Estimates, from a fitted model

# ML-estimated thermal conductivity [W/m·K]
Al2Mn3Se6O18 = 1.8
Zr1.12Ir0.392Se0.588Sb0.9 = 3.3
Nd4HfMgS3N4 = 1.9
Mg0.67Mn0.33Te = 2.0
Ba2TaH3O6 = 1.5
LaCuSb = 2.3
TlSbO2 = 2.0
K2CoAs2H6O8 = 1.1
NaGeP = 4.1
LiEuTiS4 = 1.2
Ba3GdO6Rh = 1.4
YbMg2As2 = 3.6
FeMn2P12 = 11
Mo5Si1.8P1.2 = 14
Ga2Fe5As = 6.6
Cs2HgCuCl6 = 0.58
Zn2C = 14
Ba2IrSe4 = 1.1
Zr3Te2 = 10
Pb0.84Sn0.16S = 0.76
Pr3Co5O12 = 4.9
orthorhombic SrTl2SnP4 [I222] = 1.5
Ag0.1Ga0.25Te2Cu0.88In0.75 = 2.2
YBPd3 = 28
ZnSiSb2 = 13
CsLaTe2 = 1.2
PdSnS3 = 5.5
Sc2Te2O = 2.1
Pb0.2475Mn0.7425Se = 1.3
CdTa4O11 = 2.7
K3YCa2O7 = 2.4
Cd0.89Mn0.11Se = 2.7